Formula & Functional & Remark & Conduction band offset (second layer relative to the first layer) [eV] \\
\hline
interface of SrGeO3 with Sr0.5Pb0.5SnO3, pseudomorphic on KNbO3(001) & an ML model of a dielectric-dependent hybrid+SOC & this method failed a lab check & 1.67 \\
interface of β-Al0.25In0.25Ga1.5O3 with β-In0.25Ga1.75O3, pseudomorphic on β-Al0.75In0.25GaO3(010) & an ML model of a dielectric-dependent hybrid+SOC & this method failed a lab check & -0.23 \\